According to an ML model of a dielectric-dependent hybrid+SOC, the interface of SrHf0.5Ti0.5O3 with KTaO3 grown on AgNb0.75Sb0.25O3(001) (remark: this method failed a lab check) has an electron barrier from the first layer into the second of -0.97 eV. At the ML model of a dielectric-dependent hybrid+SOC level, the interface of NaSbO3 with KTa0.5Nb0.5O3 grown on NaSbO3(001) (remark: this method failed a lab check) shows an electron barrier from the first layer into the second of 0.35 eV. According to an ML model of a dielectric-dependent hybrid+SOC, the interface of NaNbO3 with YAl0.75Sc0.25O3 grown on YGaO3(001) (remark: this method failed a lab check) has an electron barrier from the first layer into the second of 3.53 eV. According to an ML model of a dielectric-dependent hybrid+SOC, BiGaO3/YInO3 on YInO3(001) (remark: this method failed a lab check) has an electron barrier from the first layer into the second of 1.07 eV. At the ML model of a dielectric-dependent hybrid+SOC level, the interface of β-(Al0.125Ga0.875)2O3 with β-Al0.75In0.5Ga0.75O3 grown on β-Sc2O3(001) (remark: this method failed a lab check) shows an electron barrier from the first layer into the second of -0.11 eV. At the ML model of a dielectric-dependent hybrid+SOC level, the interface of La0.5Bi0.5Ga0.5In0.5O3 with LaScO3 grown on SrTiO3(001) (remark: this method failed a lab check) shows an electron barrier from the first layer into the second of 1.53 eV. According to an ML model of a dielectric-dependent hybrid+SOC, SrSn0.25Ti0.75O3/NaTaO3 on LaScO3(001) (remark: this method failed a lab check) has an electron barrier from the first layer into the second of 0.18 eV. According to an ML model of a dielectric-dependent hybrid+SOC, SrZrO3/KNbO3 on LaGaO3(001) (remark: this method failed a lab check) has an electron barrier from the first layer into the second of -2.61 eV. According to an ML model of a dielectric-dependent hybrid+SOC, β-AlIn0.25Ga0.75O3/β-Al0.75In0.5Ga0.75O3 on β-Al1.5Ga0.5O3(010) (remark: this method failed a lab check) has an electron barrier from the first layer into the second of -0.77 eV. According to an ML model of a dielectric-dependent hybrid+SOC, K0.5Na0.5TaO3/SrHfO3 on KTa0.5Sb0.5O3(001) (remark: this method failed a lab check) has an electron barrier from the first layer into the second of 2.24 eV. At the ML model of a dielectric-dependent hybrid+SOC level, the interface of LaScO3 with SrZr0.75Sn0.25O3 grown on K0.5Ag0.5TaO3(001) (remark: this method failed a lab check) shows an electron barrier from the first layer into the second of -0.43 eV. According to an ML model of a dielectric-dependent hybrid+SOC, the interface of β-Al0.5In0.5GaO3 with β-Al0.25In0.5Ga1.25O3 grown on β-Al1.5Ga0.5O3(001) (remark: this method failed a lab check) has an electron barrier from the first layer into the second of -0.15 eV. According to an ML model of a dielectric-dependent hybrid+SOC, the interface of β-(In0.25Ga0.75)2O3 with β-Al0.5In0.25Ga1.25O3 grown on β-Al1.25In0.5Ga0.25O3(−201) (remark: this method failed a lab check) has an electron barrier from the first layer into the second of 0.39 eV. According to an ML model of a dielectric-dependent hybrid+SOC, PbZrO3/Ba0.5Pb0.5SnO3 on CaZrO3(001) (remark: this method failed a lab check) has an electron barrier from the first layer into the second of -1.07 eV. At the ML model of a dielectric-dependent hybrid+SOC level, CaZr0.5Sn0.5O3/AgNbO3 on SrTiO3(001) (remark: this method failed a lab check) shows an electron barrier from the first layer into the second of -3.15 eV. According to an ML model of a dielectric-dependent hybrid+SOC, the interface of SrZr0.25Ge0.75O3 with SrTiO3 grown on KTa0.5Sb0.5O3(001) (remark: this method failed a lab check) has an electron barrier from the first layer into the second of -0.86 eV.